Surrogate-model predictions

Calculations on the I-42d CuInS2(110)/P2_1/c SrNb2O6(010) interface with estimated r2SCAN+rVV10 yield a W_sep of 0.55 J m⁻².